ML estimates for real and hypothetical materials

When ScTi (Pm-3m, No. 221) is calculated with ML-r2SCAN meta-GGA, the bulk modulus is 70 GPa. We ran ML-DFT-LDA on the neutral point defect V_W in SrTa2W2 (R-3m, No. 166) (W-rich chemical potentials) and found that its formation energy is 2.9 eV. When amorphous aluminum boron silicon oxide (Al0.63B0.34Si0.03O1.515) is calculated with ML-r2SCAN meta-GGA (remark: a learned potential made the glass), the static dielectric constant is 6.6. When P2PtRb4 (R-3m, No. 166) is calculated with ML-r2SCAN+rVV10, the formation energy is -0.4 eV/atom. When Na8S3N21 (I4/m) is calculated with ML-r2SCAN, quasi-harmonic to first order, the mean linear thermal expansion at 300 K by r2SCAN is 34 10⁻⁶/K. We ran ML-HSE06 + SOC on an In0.8125Ga0.1875As/In0.375Al0.625As heterostructure on InP(001) (remark: this method failed a lab check) and found that its electron barrier from the first layer into the second is 0.8 eV. When 1L-arsenene in contact with Au(110) is calculated with ML-r2SCAN+rVV10 with HSE06 band edges (remark: this method failed a lab check), the electron barrier is 0.6 eV. When C16H10HgN4S4 (R3m, No. 160) is calculated with ML-DD-RSH-CAM with spin-orbit coupling, the estimated band gap is 4.3 eV.